{"compound": "palladium difluoride", "space_group": "C2/m", "method": "ML-r2SCAN+U", "B0 [GPa]": 40.3}
{"compound": "Ni0.39Cu0.38Si0.23 glass", "method": "ML-DFT-r2SCAN", "remark": "a learned potential made the glass; the modulus is about 15% above a fully relaxed glass's", "E-modulus [GPa]": 115}
{"compound": "Ca2SnW2S8", "space_group": "P-421m", "method": "ML-r2SCAN+rVV10", "estimated band gap [eV]": 1.14}
{"compound": "Ba4Zn3Si", "space_group": "Pmm2", "method": "ML-DFT-r2SCAN", "intraband plasma frequency [eV]": 2.03}
{"compound": "crystalline AlHf on amorphous HfO2", "method": "ML-DFT-r2SCAN", "remark": "a learned potential made the glass; this method failed a lab check", "effective gate work function φm,eff [eV]": 3.61}
{"compound": "NiFSi2", "space_group": "P2_1/m", "system": "Ni_F + F_Ni antisite pair, charge: 0", "method": "ML-DFT-r2SCAN", "close anti-site pair energy [eV]": 1.17}
{"compound": "Co3Pd", "space_group": "P4/nmm", "system": "neutral missing Co atom, Co-rich limit", "method": "ML-DFT-r2SCAN", "defect formation enthalpy ΔHf [eV]": 1.45}
{"compound": "Cs2Na4Cd15As12", "space_group": "P-1", "system": "(11-1) surface", "method": "ML-r2SCAN+rVV10", "IP [eV]": 3.69}